# A fitted model's guesses for known or invented materials

- interface between Zr₃In and Al₂O₃, interfacial oxygen 7 nm⁻²: ML-r2SCAN (remark: a learned potential made the glass; this method failed a lab check) effective work function 3.7 eV
- interface between Fe₃Si and SiO₂: ML-r2SCAN (remark: a learned potential made the glass; this method failed a lab check) effective work function 4.3 eV
- crystalline HfTa on amorphous ZrO2: ML-r2SCAN (remark: a learned potential made the glass; this method failed a lab check) effective work function 3.6 eV
- interface between largely disordered Ca₃W and HfO₂: ML-r2SCAN (remark: a learned potential made the glass; this method failed a lab check) effective work function 3.3 eV
- crystalline Ta3Lu on amorphous HfO2: ML-r2SCAN (remark: a learned potential made the glass; this method failed a lab check) effective work function 3.6 eV
- interface between largely disordered AgRe and ZrO₂: ML-r2SCAN (remark: a learned potential made the glass; this method failed a lab check) effective work function 4.0 eV
- interface between TlCr and Al₂O₃: ML-r2SCAN (remark: a learned potential made the glass; this method failed a lab check) effective work function 4.0 eV
- interface between crystalline NbZrN₂ and HfSiO₄: ML-r2SCAN (remark: a learned potential made the glass; this method failed a lab check) effective work function 4.1 eV